MgAl4S7 (space group Pmn21), S on Al's site
functional: ML-r2SCAN with HSE06 band edges
remark: further charges may be stable
ε(0/-) − E_v: 1.67 eV

K4Sr3CaP4 (space group C2/m), Ge-for-P substitution
functional: ML-r2SCAN with HSE06 band edges
remark: further charges may be stable
ε(0/-) − E_v: 1.14 eV

Ca3(BO3)2 (space group R-3c), Li-for-Ca substitution
functional: ML-HSE06 hybrid DFT
remark: further charges may be stable
ε(0/-) − E_v: 0.72 eV

Al4SnSe7 (space group Pc), As on Se's site
functional: ML-HSE06 hybrid DFT
remark: further charges may be stable
ε(0/-) − E_v: 0.90 eV

BaBiSbO6 (space group P-31c), C-for-O substitution
functional: ML-HSE06 hybrid DFT
remark: further charges may be stable
ε(0/-) − E_v: 3.04 eV

Zn3AlAsSe3 (space group C2221), As-on-Se antisite defect
functional: ML-DD-RSH-CAM
remark: further charges may be stable
ε(0/-) − E_v: 0.68 eV

CaTe2O5 (space group Pbcn), Sb-for-Te substitution
functional: ML-HSE06 hybrid DFT
remark: further charges may be stable
ε(0/-) − E_v: 1.05 eV

ordered MgBr0.5Cl1.5 (space group R-3m), H interstitial
functional: ML-r2SCAN+rVV10 with HSE06 band edges
remark: further charges may be stable
ε(0/-) − E_v: 3.85 eV

InAlO3 (space group P63/mmc), Mg-for-In substitution
functional: ML-DD-RSH-CAM
remark: further charges may be stable
ε(0/-) − E_v: 1.80 eV

K2SrCdF6 (space group P21/c), O on F's site
functional: ML-r2SCAN with HSE06 band edges
remark: further charges may be stable
ε(0/-) − E_v: 3.72 eV

ZnAs2 (space group I4122), C-for-As substitution
functional: ML-HSE06 hybrid DFT
remark: further charges may be stable
ε(0/-) − E_v: 0.06 eV

ZnSnSbAs (space group Cc), Li-for-Zn substitution
functional: ML-HSE06 hybrid DFT
remark: further charges may be stable
ε(0/-) − E_v: 0.01 eV

BaAu2O4 (space group I41/a), N on O's site
functional: ML-HSE06 hybrid DFT
remark: further charges may be stable
ε(0/-) − E_v: 2.44 eV

Cu2BeSiS4 (space group I-42m), Nb-for-Si substitution
functional: ML-HSE06 hybrid DFT
remark: further charges may be stable
ε(0/-) − E_v: 1.76 eV

Zn2Si2AsP3 (space group C2), C-for-P substitution
functional: ML-HSE06 hybrid DFT
remark: further charges may be stable
ε(0/-) − E_v: 0.03 eV

CdSnAsP (space group I212121), Si-for-P substitution
functional: ML-HSE06 hybrid DFT
remark: further charges may be stable
ε(0/-) − E_v: 0.11 eV

NaGeSbTe3 (space group P3m1), Na-on-Ge antisite defect
functional: ML-HSE06 hybrid DFT
remark: further charges may be stable
ε(0/-) − E_v: 0.00 eV

As2S3 (space group P-1), Ge-for-As substitution
functional: ML-DD-RSH-CAM
remark: further charges may be stable
ε(0/-) − E_v: 1.18 eV

Li8PbO6 (space group R-3), C on O's site
functional: ML-HSE06 hybrid DFT
remark: further charges may be stable
ε(0/-) − E_v: 3.22 eV

CuZrSbS3 (space group P212121), Zr on Sb's site
functional: ML-DD-RSH-CAM
remark: further charges may be stable
ε(0/-) − E_v: 1.29 eV

Mg2SnGeP4 (space group I-4), Mn-for-Ge substitution
functional: ML-r2SCAN with HSE06 band edges
remark: further charges may be stable
ε(0/-) − E_v: 0.93 eV

Ag2HgGeSeS3 (space group Cm), As-for-Se substitution
functional: ML-r2SCAN with HSE06 band edges
remark: further charges may be stable
ε(0/-) − E_v: 0.76 eV

BaAgTeF (space group P4/nmm), Ho on Ag's site
functional: ML-r2SCAN+rVV10 with HSE06 band edges
remark: further charges may be stable; 4f levels left out
ε(0/-) − E_v: 2.25 eV

Ba3Sc4O9 (space group R-3m), Mn on Sc's site
functional: ML-DD-RSH-CAM
remark: further charges may be stable
ε(0/-) − E_v: 3.17 eV